Machine-learning estimates, not calculations

4H-SiC, Cl in place of one C atom next to F substituting for C | ML-predicted HSE06 (remark: shallow levels aren't counted) | thermodynamic +2/+1 level above the valence band 2.2 eV
monoclinic HfO2 in P21/c, Be interstitial as a nearest neighbour of the Ta_Hf substitutional defect | ML-estimated HSE06 | fixed-charge binding energy for Ta_Hf(+1) + Be_i(0) → Ta_Hf–Be_i(+1) 0.37 eV